Q: What does ML-DFT (r2SCAN) give for amorphous SiSrBOxNy (Si:Sr:B = 59:34:7, O:N = 67:33) (remark: a learned potential made the glass)?
A: The static k value is 9.0.

Task: estimate the ML-DFT (r2SCAN) result for amorphous In56Al18Mg15Co11 oxide (remark: a learned potential made the glass).
Answer: static k value 13.8

Task: estimate the ML-DFT (r2SCAN) result for amorphous Nb0.35Si0.65 (mass density 2.391 g cm⁻³) (remark: a learned potential made the glass).
Answer: static k value 18.9

Task: estimate the ML-DFT (r2SCAN) result for amorphous H-N-Si (33 at.% N and 33 at.% Si, balance H, mass density 2.188 g cm⁻³) (remark: a learned potential made the glass).
Answer: static k value 5.89

Q: What does ML-DFT (r2SCAN) give for amorphous Si82Ti6P6B6 oxide (remark: a learned potential made the glass)?
A: The static k value is 4.02.

Task: estimate the ML-DFT (r2SCAN) result for amorphous Si0.6La0.22W0.18O2.07 (remark: a learned potential made the glass).
Answer: static k value 8.2

Task: estimate the ML-DFT (r2SCAN) result for amorphous C-B-H (32 at.% B and 25 at.% H, balance C, mass density 2.288 g cm⁻³) (remark: a learned potential made the glass).
Answer: static k value 11.1

Task: estimate the ML-DFT (r2SCAN) result for amorphous Ga77Ge9In8Zn6 oxide (remark: a learned potential made the glass).
Answer: static k value 11.5

Q: What does ML-DFT (r2SCAN) give for amorphous Pb84Ti16 oxide (remark: a learned potential made the glass)?
A: The static k value is 20.7.

Task: estimate the ML-DFT (r2SCAN) result for amorphous Ga37In36Zn27 oxide (remark: a learned potential made the glass).
Answer: static k value 13.7

Q: What does ML-DFT (r2SCAN) give for amorphous HfAlZrOxNy (Hf:Al:Zr = 73:21:6, O:N = 52:48) (remark: a learned potential made the glass)?
A: The static k value is 22.1.

Task: estimate the ML-DFT (r2SCAN) result for amorphous Zr88Si12 oxynitride with 22% N (remark: a learned potential made the glass).
Answer: static k value 23.9